Surrogate-model predictions

ML-predicted r²SCAN+rVV10 run on orthorhombic Y4C5(010) with a hexagonal Pd2Si(10-10) overlayer finished: work of separation = 3.2 J/m²
ML-predicted r²SCAN+rVV10 run on R-3m Y2C(0001) on P63/mmc Ru(0001) finished: work of separation = 3.6 J/m²
ML-predicted r²SCAN+rVV10 run on columbite MgNb2O6(100) with an orthorhombic Ni2Ge(001) overlayer (remark: this method failed a lab check: work of separation) finished: work of separation = 1.4 J/m²
ML-predicted r²SCAN+rVV10 run on I4/mcm Zr2Si(001) on P63/mmc Tc(0001) finished: work of separation = 4.3 J/m²